## yttrium niobium oxide (YNbO4) [I41/a], W(Nb)
ML-DFT-HSE06 results
remark: further charges may be stable
transition level above valence band (+1/0): 4.05 eV

## KTaSiO5 [C2/c], (221) facet
ML-r²SCAN+U results
surface energy: 1.09 J/m2

## La-Ir-Ga compound LaIrGa [Pnma], Vac(Ir)[0], iridium-rich environment
ML-DFT-r2SCAN results
formation energy: 1.56 eV

## C2H5O2N [P1]
ML-r²SCAN, without spin-orbit coupling, over all directions results
electron effective mass: 3.4 m_e

## hexagonal Be3N2, (0001) facet, from the bulk band edges
ML-DFT-r2SCAN results
ionization potential: 4.70 eV

## Ca3BN2Cl3 [R32]
ML-r²SCAN+rVV10 results
formation energy: -2.18 eV/atom

## Li4Hf2Si3P2O17 [Cc]
ML-DFT-r2SCAN results
remark: without LO-TO splitting
highest zone-center phonon: 1221 cm-1

## scandium gallium oxide (ScGaO3) [Pnma], Sc vacancy diffusion, ion charge: 3, path: the easiest
ML-HSE06 on a learned potential's paths results
migration barrier: 2.75 eV

## amorphous SiO2/HfO2 with an oxide layer of 75% Be and 25% Pr
ML-DFT-r2SCAN results
remark: a learned potential made the glass; this method failed a lab check; the HfO2 is largely crystalline
threshold shift: -0.154 V

## crystalline NbN deposited on a-HfSiO4
ML-DFT-r2SCAN results
remark: a learned potential made the glass; this method failed a lab check
effective work function: 3.91 eV

## beryllium vanadium oxide (BeV2O6) [P-1]
ML-r²SCAN+U results
shear modulus: 28.4 GPa

## amorphous In44Ba32Mg12Hf12 oxide
ML-DFT-r2SCAN results
remark: a learned potential made the glass
static dielectric constant: 15.2

## Cu-Al compound CuAl3 [P-3m1], Al(i) diffusion, path: the easiest
ML-r²SCAN on a learned potential's paths results
migration barrier: 0.23 eV

## BN(0001) [P63/mmc]/KCl(100) [Fm-3m], lattice match 3
ML-r²SCAN+rVV10 with HSE06 band edges results
valence offset (film less substrate): 0.51 eV

## CuPd(110)/Si-terminated Mo3Si(110)
ML-r²SCAN+rVV10 results
remark: this method failed a lab check
work of separation: 3.62 J/m²

## TiRe contact on CdTe(001)
ML-DFT-r2SCAN results
interface energy: 0.57 J/m²